Crystal & Space group & Method & rms electron group velocity at EF [×10⁵ m/s] \\
\hline
FePd6Ti & No. 146 & ML-DFT (r2SCAN) & 3.32 \\
TaMn5Pd2 & P-4m2 & ML-DFT (r2SCAN) & 2.29 \\
Mn2OSe3 & No. 6 & ML-r2SCAN+rVV10 & 3.77 \\
Co10LaSc & No. 47 & ML-DFT (r2SCAN) & 2.87 \\
Pt2SrTi2 & No. 139 & ML-DFT (r2SCAN) & 3.59 \\
AsGe3Sr3 & No. 63 & ML-DFT (r2SCAN) & 4.74 \\
BaInRhZn & No. 160 & ML-DFT (r2SCAN) & 5.11 \\
Ga6InMo2 & No. 12 & ML-DFT (r2SCAN) & 4.63 \\
Pd3Cu3In2 & Pmmm & ML-DFT (r2SCAN) & 7.77 \\
La7Ni16 & No. 121 & ML-DFT (r2SCAN) & 1.57 \\
La3Pd3Sb4 & I-43d & ML-r2SCAN+rVV10 & 1.87 \\
Cu2LaO4Se2V2 & No. 139 & ML-r2SCAN+rVV10 & 1.80 \\
B6RhSc2 & No. 55 & ML-DFT (r2SCAN) & 2.82 \\
CPt2TbY2 & No. 139 & ML-DFT (r2SCAN) & 4.30 \\
BIr2Si2Sr2 & No. 12 & ML-DFT (r2SCAN) & 5.28 \\
Mg3HfLa12 & P4/mmm & ML-DFT (r2SCAN) & 2.54 \\